ScAu$_{2}$Rh (Cmce)
functional: ML-r²SCAN
elastic shear modulus: 50 GPa

Hg2CrRuO6 (P21/c), (10-1) surface
functional: ML-r²SCAN
ionization potential: 5.7 eV

H-terminated diamond (111) with a V$_{3}$Sb overlayer
functional: ML-r2SCAN with HSE06 band edges
remark: this method failed a lab check
Schottky barrier Φ$_{n}$: 4.8 eV

film of fcc Pb (111) on rhombohedral Ti$_{5}$Al$_{2}$C$_{3}$ (0001)
functional: ML-r2SCAN+rVV10
remark: this method failed a lab check
interfacial work of separation: 2.8 J/m²